Neural-network predictions for known or invented materials

We ran ML-HSE06 + SOC on the InSb/In0.6875Ga0.3125As0.875Sb0.125 heterojunction, coherently strained to (001)-oriented In0.3125Ga0.6875Sb (remark: this method failed a lab check) and found that its hole barrier from the first layer into the second is 0.46 eV.
We ran ML-HSE06 + SOC on In0.8125Ga0.1875As/AlAs0.625P0.375 on GaAs(001) (remark: this method failed a lab check) and found that its hole barrier from the first layer into the second is 0.95 eV.
When the In0.125Al0.125Ga0.75As/Hg0.1875Mg0.8125S0.75Se0.25 heterojunction, coherently strained to (001)-oriented In0.3125Al0.6875P is calculated with ML-HSE06 + SOC (remark: this method failed a lab check), the hole barrier from the first layer into the second is 1.68 eV.
When the GaSb/In0.5625Al0.4375As0.9375P0.0625 heterojunction, coherently strained to (001)-oriented Zn0.125Cd0.875Se is calculated with ML-HSE06 + SOC (remark: this method failed a lab check), the hole barrier from the first layer into the second is 0.87 eV.
When the AlGaSb (43.75% Al)/In0.125Ga0.875As0.4375Sb0.5625 heterojunction, coherently strained to (110)-oriented InAs0.9375P0.0625 is calculated with ML-HSE06 + SOC (remark: this method failed a lab check), the hole barrier from the first layer into the second is 0.02 eV.
When the CdTe/Hg0.3125Cd0.6875Se0.125Te0.875 heterojunction, coherently strained to (001)-oriented CdTe is calculated with ML-HSE06 + SOC (remark: this method failed a lab check), the hole barrier from the first layer into the second is -0.14 eV.
When the GaAs/In0.1875Al0.0625Ga0.75As0.375P0.625 heterojunction, coherently strained to (001)-oriented Si0.5Ge0.5 is calculated with ML-HSE06 + SOC (remark: this method failed a lab check), the hole barrier from the first layer into the second is 0.32 eV.
When the Hg0.375Mg0.625Se0.0625Te0.9375/HgCdTe (6.25% Hg) heterojunction, coherently strained to (001)-oriented CdTe is calculated with ML-HSE06 + SOC (remark: this method failed a lab check), the hole barrier from the first layer into the second is -0.21 eV.
We ran ML-HSE06 + SOC on ZnS0.4375Se0.5625/In0.75Ga0.25As0.375Sb0.625 on Ge(110) (remark: this method failed a lab check) and found that its hole barrier from the first layer into the second is -2.17 eV.
We ran ML-HSE06 + SOC on the InGaP (50% In)/ZnSeTe (18.75% Te) heterojunction, coherently strained to (001)-oriented In0.125Al0.875As (remark: this method failed a lab check) and found that its hole barrier from the first layer into the second is 0.14 eV.
We ran ML-HSE06 + SOC on the InAlP (68.75% In)/Al0.6875Ga0.3125As0.3125Sb0.6875 heterojunction, coherently strained to (001)-oriented InP (remark: this method failed a lab check) and found that its hole barrier from the first layer into the second is -0.83 eV.
When the CdMgTe (56.25% Cd)/CdSeTe (81.25% Te) heterojunction, coherently strained to (001)-oriented CdTe is calculated with ML-HSE06 + SOC (remark: this method failed a lab check), the hole barrier from the first layer into the second is -0.22 eV.
We ran ML-HSE06 + SOC on MgS0.5625Se0.4375/In0.25Al0.75As on In0.875Al0.125P(001) (remark: this method failed a lab check) and found that its hole barrier from the first layer into the second is -1.81 eV.
We ran ML-HSE06 + SOC on the CdSe/ZnCdSe (31.25% Zn) heterojunction, coherently strained to (001)-oriented GaSb (remark: this method failed a lab check) and found that its hole barrier from the first layer into the second is -0.07 eV.
We ran ML-HSE06 + SOC on GaAs0.375P0.625/In0.4375Ga0.5625P on GaAs(001) (remark: this method failed a lab check) and found that its hole barrier from the first layer into the second is 0.29 eV.
We ran ML-HSE06 + SOC on In0.375Al0.5625Ga0.0625P/GaAs on GaAs(001) (remark: this method failed a lab check) and found that its hole barrier from the first layer into the second is -0.77 eV.
When the Al0.8125Ga0.1875As0.4375P0.5625/AlAsP (50% P) heterojunction, coherently strained to (110)-oriented Si0.0625Ge0.9375 is calculated with ML-HSE06 + SOC (remark: this method failed a lab check), the hole barrier from the first layer into the second is 0.10 eV.
We ran ML-HSE06 + SOC on the AlGaN (18.75% Al)/ZnO heterojunction, coherently strained to (0001)-oriented InN (remark: this method failed a lab check) and found that its hole barrier from the first layer into the second is 0.01 eV.
We ran ML-HSE06 + SOC on In0.8125Ga0.1875As/Zn0.6875Mg0.3125Se on GaAs(001) (remark: this method failed a lab check) and found that its hole barrier from the first layer into the second is 1.39 eV.
We ran ML-HSE06 + SOC on the GaAsSb (62.5% Sb)/InAlAs (6.25% In) heterojunction, coherently strained to (001)-oriented GaAs (remark: this method failed a lab check) and found that its hole barrier from the first layer into the second is 1.33 eV.
When the AlGaN (87.5% Al)/In0.0625Al0.625Ga0.3125N heterojunction, coherently strained to (0001)-oriented In0.0625Al0.9375N is calculated with ML-HSE06 + SOC (remark: this method failed a lab check), the hole barrier from the first layer into the second is -0.33 eV.
When Al0.1875Ga0.8125As0.25P0.75/In0.0625Al0.9375As on Al0.9375Ga0.0625P(110) is calculated with ML-HSE06 + SOC (remark: this method failed a lab check), the hole barrier from the first layer into the second is -0.16 eV.
We ran ML-HSE06 + SOC on Al0.3125Ga0.6875As0.4375P0.5625/GaAs0.875Sb0.125 on GaAs(001) (remark: this method failed a lab check) and found that its hole barrier from the first layer into the second is -0.57 eV.
We ran ML-HSE06 + SOC on the AlGaAs (37.5% Al)/Al0.8125Ga0.1875As0.125P0.875 heterojunction, coherently strained to (001)-oriented GaAs (remark: this method failed a lab check) and found that its hole barrier from the first layer into the second is 0.54 eV.
We ran ML-HSE06 + SOC on the AlSb/InGaAs (93.75% In) heterojunction, coherently strained to (001)-oriented Zn0.375Cd0.625Se (remark: this method failed a lab check) and found that its hole barrier from the first layer into the second is 0.33 eV.
When In0.3125Ga0.6875As0.1875Sb0.8125/In0.8125Al0.1875As on AlAs0.25P0.75(110) is calculated with ML-HSE06 + SOC (remark: this method failed a lab check), the hole barrier from the first layer into the second is 0.93 eV.
When the AlAsSb (56.25% Sb)/Al0.625Ga0.375As0.5Sb0.5 heterojunction, coherently strained to (001)-oriented GaAs0.6875Sb0.3125 is calculated with ML-HSE06 + SOC (remark: this method failed a lab check), the hole barrier from the first layer into the second is -0.09 eV.
We ran ML-HSE06 + SOC on the Al0.9375Ga0.0625As0.3125P0.6875/AlAsP (75% P) heterojunction, coherently strained to (001)-oriented AlAs0.25Sb0.75 (remark: this method failed a lab check) and found that its hole barrier from the first layer into the second is 0.06 eV.
When the InAlAs (56.25% In)/InGaAs (62.5% In) heterojunction, coherently strained to (110)-oriented InP is calculated with ML-HSE06 + SOC (remark: this method failed a lab check), the hole barrier from the first layer into the second is -0.26 eV.
We ran ML-HSE06 + SOC on the InAs/Al0.375Ga0.625P0.6875Sb0.3125 heterojunction, coherently strained to (001)-oriented GaSb (remark: this method failed a lab check) and found that its hole barrier from the first layer into the second is -0.27 eV.
When the AlGaAs (50% Al)/AlGaP (31.25% Al) heterojunction, coherently strained to (110)-oriented InP is calculated with ML-HSE06 + SOC (remark: this method failed a lab check), the hole barrier from the first layer into the second is 0.15 eV.
When the InAs/Al0.25Ga0.75As0.125Sb0.875 heterojunction, coherently strained to (001)-oriented GaSb is calculated with ML-HSE06 + SOC (remark: this method failed a lab check), the hole barrier from the first layer into the second is -0.44 eV.